# Machine-learning estimates for possibly hypothetical materials

Crystal, Symmetry, Functional, Result
cadmium germanium phosphide (CdGeP2), I-42d, "ML-r2SCAN, quasi-harmonic to first order", mean linear thermal expansion at 300 K by r2SCAN 5.9 10⁻⁶/K
TaVGaC(11-20) slab, P6_3mc, ML-DFT-r2SCAN, work function 3.87 eV